# Neural-network predictions for materials that may not exist

With ML-r²SCAN with HSE06 band edges, we obtain for the Ti₃Cu₄/4H-SiC(0001) metal-semiconductor junction (remark: this method failed a lab check) an electron barrier of 1.22 eV.
With ML-r²SCAN with HSE06 band edges, we obtain for Ni3Si on GaSb(001) (remark: this method failed a lab check) an electron barrier of 0.41 eV.
With ML-r²SCAN with HSE06 band edges, we obtain for the ScRh₃/AlN(101̄0) metal-semiconductor junction (remark: this method failed a lab check) an electron barrier of 2.80 eV.
With ML-r²SCAN with HSE06 band edges, we obtain for the RuSb/SiGe(110) metal-semiconductor junction (remark: this method failed a lab check) an electron barrier of 0.70 eV.
Calculations on the Ti₃Ir/Si(001) metal-semiconductor junction, with Sn segregation with ML-r²SCAN with HSE06 band edges (remark: this method failed a lab check) yield an electron barrier of 0.31 eV.
With ML-r²SCAN with HSE06 band edges, we obtain for the WIr₃/BAs(001) metal-semiconductor junction (remark: this method failed a lab check) an electron barrier of 1.31 eV.
With ML-r²SCAN with HSE06 band edges, we obtain for NbCrN on c-BN(110) (remark: this method failed a lab check) an electron barrier of 3.21 eV.
With ML-r²SCAN with HSE06 band edges, we obtain for ZrIr3 on GaN(10-10) (remark: this method failed a lab check) an electron barrier of 1.20 eV.
Calculations on Pt3Pb on diamond(001) with ML-r²SCAN with HSE06 band edges (remark: this method failed a lab check) yield an electron barrier of 4.33 eV.
With ML-r²SCAN with HSE06 band edges, we obtain for the ErAu/Ga₂AsP(110) metal-semiconductor junction (remark: this method failed a lab check; 4f levels left out) an electron barrier of 0.90 eV.
Calculations on the VRh/Ga₂AsSb(001) metal-semiconductor junction with ML-r²SCAN with HSE06 band edges (remark: this method failed a lab check) yield an electron barrier of 0.15 eV.
With ML-r²SCAN with HSE06 band edges, we obtain for the Y₂C/AlGaN₂(0001̄) metal-semiconductor junction (remark: this method failed a lab check) an electron barrier of 1.56 eV.
Calculations on the Sc₃In/BeTe(110) metal-semiconductor junction with ML-r²SCAN with HSE06 band edges (remark: this method failed a lab check) yield an electron barrier of 1.20 eV.
With ML-r²SCAN with HSE06 band edges, we obtain for the InP₃/In₂AsP(001) metal-semiconductor junction (remark: this method failed a lab check) an electron barrier of -0.01 eV.
With ML-r²SCAN with HSE06 band edges, we obtain for the TaRu/c-BN(001) metal-semiconductor junction (remark: this method failed a lab check) an electron barrier of 3.18 eV.
Calculations on the TiRh₃/Si(001) metal-semiconductor junction with ML-r²SCAN with HSE06 band edges (remark: this method failed a lab check) yield an electron barrier of 0.59 eV.
With ML-r²SCAN with HSE06 band edges, we obtain for the InP₃/In₂AsP(110) metal-semiconductor junction (remark: this method failed a lab check) an electron barrier of -0.06 eV.
Calculations on Cu3Se2 on ZnSe(110) with ML-r²SCAN with HSE06 band edges (remark: this method failed a lab check) yield an electron barrier of 1.38 eV.
With ML-r²SCAN with HSE06 band edges, we obtain for the IrSn/GaP(001) metal-semiconductor junction (remark: this method failed a lab check) an electron barrier of 1.32 eV.
Calculations on ErGa2 on c-BN(110) with ML-r²SCAN with HSE06 band edges (remark: this method failed a lab check; 4f levels left out) yield an electron barrier of 2.63 eV.
With ML-r²SCAN with HSE06 band edges, we obtain for PtZn on CdTe(110) (remark: this method failed a lab check) an electron barrier of 0.17 eV.
Calculations on the TiSi₂/β-Ga₂O₃(2̄01) metal-semiconductor junction with ML-r²SCAN with HSE06 band edges (remark: this method failed a lab check) yield an electron barrier of -0.15 eV.
With ML-r²SCAN with HSE06 band edges, we obtain for the Co₂P/β-Ga₂O₃(100) metal-semiconductor junction (remark: this method failed a lab check) an electron barrier of 0.62 eV.
Calculations on the TaIr₃/InAlAs₂(001) metal-semiconductor junction with ML-r²SCAN with HSE06 band edges (remark: this method failed a lab check) yield an electron barrier of 0.65 eV.